Mg5Ca(NO3)(OH)7F4 [P21] was studied in ML-HSE, where its predicted band gap equals 4.9 eV.

Within ML-HSE06 + spin-orbit coupling, the InGaP (87.5% In)/In0.25Al0.25Ga0.5As0.9375Sb0.0625 heterojunction grown on InP(001) (remark: this method failed a lab check) is found to have an electron barrier from the first layer into the second of 0.0 eV.

Within ML-r²SCAN, Th2Cu7Ge3 [P2/m] is found to have a resistivity at 300 K of 29 μΩ cm.

Within ML-r²SCAN, amorphous La0.59Si0.34Ti0.07O1.7 (remark: a learned potential made the glass) is found to have a formation energy of -3.5 eV/atom.

KCaRu4P4 [P4/mmm] was studied in ML-r²SCAN, where its shear modulus equals 48 GPa.

Sr8InCoRu2O16 [C2/m] (at a temperature of 300 K) was studied in ML-r2SCAN+U, where its isotopically pure lattice thermal conductivity equals 2.4 W/(m K).

Within ML-r²SCAN, Ca2Zn2Al [Immm] is found to have a bulk modulus of 47 GPa.

Within ML-r2SCAN with HSE06 band edges, an arsenic-for-sulfur substitution (AsS) in tetragonal platinum(II) sulfide (remark: further charges may be stable) is found to have a transition level above valence band (0/-1) of 0.2 eV.

Within ML-r²SCAN, K-doped Ti at 850 K is found to have a free energy of segregation to grain boundaries of -0.5 eV.

A sodium-for-zinc substitution (NaZn) in Mg5ZnO6 [C2/m] (in the growth environment that most promotes this defect) was studied in ML-r2SCAN with HSE06 band edges (remark: further charges may be stable), where its formation energy with Fermi level in mid gap equals -0.5 eV.

Ga3Se2S [Pnnm] was studied in ML-r2SCAN+rVV10, where its bulk modulus equals 32 GPa.

In0.3125Al0.6875As0.5625Sb0.4375/Al0.0625Ga0.9375Sb on InP(001) was studied in ML-HSE06 + spin-orbit coupling (remark: this method failed a lab check), where its hole barrier from the first layer into the second equals -0.7 eV.

Within ML-r²SCAN, the (150) Ti3SiC surface [Cmcm] is found to have a work function of 3.9 eV.

Ge4Te3S [P2/c] was studied in ML-r²SCAN, where its static permittivity equals 157.

A neutral missing selenium atom (VSe) in BaAuGaSe3 [Pccn] (Se-rich growth conditions) was studied in ML-r2SCAN+rVV10, where its defect formation energy equals 1.9 eV.

Within ML-r²SCAN, the (010) Lu2GeO5 surface [Cm] is found to have an ionization potential of 6.0 eV.